Surrogate-model predictions

Formula	Theory	Remark	Work of separation [J/m²]
tetragonal La₂O₂Te(102) deposited on orthorhombic CsPbBr₃(010)	ML-estimated r2SCAN+rVV10	-	0.79
cubic Cu(111) deposited on cubic CaF₂(111)	ML-estimated r2SCAN+rVV10	this method failed a lab check: work of separation	0.43
cubic Bi₂Ir₂O₇(100) deposited on cubic LaAlO₃(100)	ML-estimated r2SCAN+rVV10	this method failed a lab check: work of separation	1.42
cubic Rh(110) deposited on cubic LaRh₂(110)	ML-estimated r2SCAN+rVV10	-	4.72
hexagonal Ru₇B₃(112̄0) deposited on cubic ErAuSn(110)	ML-estimated r2SCAN+rVV10	this method failed a lab check: work of separation	3.46
cubic Ni(111) deposited on monoclinic Ni₃Sn₄(100)	ML-estimated r2SCAN+rVV10	-	3.04
tetragonal W₂B(211) deposited on tetragonal MoSi₂(101)	ML-estimated r2SCAN+rVV10	-	4.48
cubic ScB₁₂(100) deposited on cubic LaBi(100)	ML-estimated r2SCAN+rVV10	-	1.6
cubic Au(111) deposited on hexagonal Zr₂InN(101̄0)	ML-estimated r2SCAN+rVV10	-	2.43
Fm-3m NdSe(100) on Fm-3m CaO(100)	ML-estimated r2SCAN+rVV10	this method failed a lab check: work of separation	0.63
cubic LaRh₂(110) deposited on rhombohedral NaHF₂(112̄0)	ML-estimated r2SCAN+rVV10	this method failed a lab check: work of separation	0.71
Zr(0001) on a WO₃(010) (monoclinic tungsten trioxide type) substrate	ML-estimated r2SCAN+rVV10	this method failed a lab check: a work of adhesion's change between two substrates	3.54